Wherever a method is named below, the value is a machine-learned estimate of what it would give, not a calculation or measurement. Some random noise has been added.

For one Fe atom in an interstitial position immediately neighbouring S on the Ge sublattice in SiGe, we find the surrogate HSE06 binding energy (drop in energy from two distant neutral defects to one neutral pair) to be 1.4 eV.
At the surrogate r2SCAN+rVV10 level, the film-substrate work of separation (including relaxation, with the impurity remaining on the surface where it is more stable) for a film of La(001) on A-type sesquioxide-type La2O3(0001) with 3.7 atoms of N per square nanometre at the interface (remark: this method failed a lab check: a work of adhesion's change between two substrates) is 1.24 J/m².
The surrogate r2SCAN result for the relaxed separation energy per unit area of Sn(100) on TaN(10-11) (ε-TaN structure) with 1.4e15 Cr atoms per square centimetre trapped beneath the film (remark: not checked against measurements) is about 3.2 J/m2.
For the interstitial-to-cluster binding energy of a vacancy decorated with four Zn on adjacent substitutional sites in Ge (Fd-3m) after capturing the Ni_i defect (remark: all defects neutral), surrogate HSE06 yields 1.3 eV.
The surrogate r2SCAN+rVV10 functional places the separation energy per unit area (after relaxation, impurity kept on the side that minimizes the energy) for an overlayer of NiAl(110) on MoSi2(001) (molybdenum disilicide structure) with a sheet density of 4.9e14 F atoms per cm² at the buried interface (remark: this method has passed no lab check, and failed one on pairs that react) at 1.33 J/m².
For one Y atom in place of a host Ge atom and S substituting for Si side by side in SiGe, ordered as zinc blende (the real alloy is random) (remark: all defects neutral), surrogate HSE06 gives the pair binding energy as 2.4 eV.
For the first-neighbour pair formed by a single Si atom replacing S and the Re_Zn substitutional defect in ZnS, we find the surrogate HSE06 neutral-pair binding energy to be about 4.1 eV.
Within surrogate r2SCAN+rVV10, the relaxed film-substrate work of separation for the Sn(100)/corundum-type Al2O3(0001) interface with B at 3/4 monolayer coverage (remark: this method failed a lab check: a work of adhesion's change between two substrates) comes to about 1.0 J/m².
